ML estimates for materials that may not exist:

NaCuTiS3 (space group Pnma), Mg on Cu's site | ML-DD-RSH-CAM (remark: further charges may be stable) | donor ionization energy (0/+): 0.14 eV